LaBiSe3 (P21/m) by ML-r²SCAN+rVV10 => electron effective mass 0.51 electron masses
SrLi₁₀U₂Al₂N₁₀ (Cm, No. 8) by ML-r2SCAN => electron effective mass 8.9 electron masses